{"compound": "La6US12", "space_group": "R-3", "method": "ML-r2SCAN", "shear modulus [GPa]": 22.9}